Machine-learning estimates for possibly hypothetical materials:

Calculations on the (11-20) surface of potassium hexafluorocuprate(III) (space group R-3, no. 148) with ML-r²SCAN yield a valence band maximum below the vacuum level of 6.3 eV.

Calculations on HfCdN₂(010) (space group Pna2₁, no. 33) with ML-r²SCAN yield a valence band maximum below the vacuum level of 4.6 eV.

Calculations on Cu₂MnZrNa₂S₅(20-1) (space group C2/m, no. 12) with ML-r²SCAN yield a valence band maximum below the vacuum level of 3.8 eV.

With ML-r²SCAN, we obtain for the (112) surface of Sr2NiN2 (space group I4/mmm) a valence band maximum below the vacuum level of 3.3 eV.